# Output of a DFT surrogate for real and hypothetical materials (not simulated directly)

When AuCu$_{2}$MnPbPd$_{7}$ in F$\bar{4}$3m is calculated with ML-DFT (r2SCAN), the resistivity times mean free path is 16.1 ×10⁻¹⁶ Ω m².
When Fe$_{8}$GeMg$_{6}$Zn in P31m is calculated with ML-DFT (r2SCAN), the interband ε2 (0.75 eV) is 49.0.
When Co2IrPd2Pt4Au12 in R-3m is calculated with ML-DFT (r2SCAN), the states at Fermi level is 0.520 per eV per atom.
We ran ML-r2SCAN+rVV10 on a LuNbO$_{4}$ (010)/hexagonal MoTe$_{2}$ (0001) stack, lattice match 2 and found that its interface dipole is 0.14 eV.
When CuCa(PO4)F in Cc is calculated with ML-DFT (r2SCAN), the highest longitudinal phonon frequency at gamma is 1138 cm-1.
We ran ML-r2SCAN+rVV10 and r2SCAN on BiPdSr in F$\bar{4}$3m and found that its elastic constant (C12) is 43 GPa.
When AsNaS in Pbcn is calculated with ML-hybrid DFT (HSE06), the predicted least direct gap is 1.97 eV.
When Ga$_{0.125}$In$_{0.875}$As/Al$_{0.25}$In$_{0.75}$P, pseudomorphic on InP(001) is calculated with ML-HSE06 + SOC, the predicted first layer's gap is 0.367 eV.
When CsCuHfS$_{4}$Zn in Ama2 is calculated with ML-r2SCAN + SOC, the valence spin splitting is 0.22 meV.
When B$_{2}$Ni$_{2}$Y in I4/mmm is calculated with ML-DFT (r2SCAN), the vibrational free energy (100 K) is 58.2 meV/atom.
When In$_{2}$PtSr$_{8}$ in C2/m is calculated with ML-DFT (r2SCAN), the transverse sound speed is 1.57 km/s.
When the (11$\bar{1}$) LaMoO$_{4}$ surface in C2/c is calculated with ML-r2SCAN+U, the tensile surface stress averaged over directions is 0.63 N/m.
When C$_{7}$H$_{8}$BrNO$_{2}$S in P2$_{1}$/c is calculated with ML-r2SCAN+rVV10 shifted to the HSE06 gap, the Abbe number is 25.5.
When F$_{6}$FeH$_{8}$NaSn$_{2}$ in Fm$\bar{3}$m is calculated with ML-r2SCAN+U, the predicted gap slope with log volume is 4.11 eV.
We ran ML-r2SCAN+rVV10 on an OsP$_{2}$ (010)/LiNiO$_{2}$ (0001) (P6$_{3}$/mmc) stack and found that its interface dipole is 2.24 eV.
We ran ML-DFT (r2SCAN) on RuPd5Zn4 in P4/mmm and found that its elastic constant (C33) is 209 GPa.
We ran ML-DFT (r2SCAN) on H$_{6}$O$_{6}$PbRb$_{2}$ in R$\bar{3}$ and found that its vibrational free energy (600 K) is 40 meV/atom.
When Al on the Sn site (Al$_{Sn}$) in AsCdPSn in I2$_{1}$2$_{1}$2$_{1}$ is calculated with ML-hybrid DFT (HSE06) (remark: further charges may be stable), the transition level below conduction band (0/-1) is 0.70 eV.
We ran ML-r2SCAN shifted to the HSE06 gap on C$_{3}$Eu$_{2}$N$_{6}$ in R$\bar{3}$c and found that its onset of direct absorption at 1 per μm is 2.44 eV.
When Au$_{2}$Cu$_{2}$Ti in Cmc2$_{1}$ is calculated with ML-DFT (r2SCAN), the reflectance (650 nm) is 52.5 %.
We ran ML-DFT (r2SCAN) on AgAs$_{15}$O$_{40}$ in C2 and found that its hydrostatic bulk modulus is 72 GPa.
We ran ML-r2SCAN shifted to the HSE06 gap on Ba$_{11}$Ge$_{2}$Hf$_{2}$N$_{16}$V$_{2}$ in P4/nmm and found that its onset of direct absorption at 1 per μm is 2.39 eV.
We ran ML-r2SCAN+U on CoIO$_{6}$Y in P$\bar{3}$1c and found that its gap slope with pressure is 11 meV/GPa.
We ran ML-hybrid DFT (HSE06) on Gd$_{3}$O$_{12}$SbSn$_{6}$ in P4$_{2}$/m and found that its predicted band gap with spin-orbit coupling is 2.22 eV.